Predictions of a model fitted to DFT for possibly hypothetical materials (not calculations):

Compound & Symmetry & System & Functional & Work function [eV] \\
\hline
Zr8As & Cmcm & (331) surface & ML-r²SCAN & 3.64 \\
(211) Ta$_2$NbOs surface & Fm$\bar{3}$m & - & ML-r²SCAN & 3.96 \\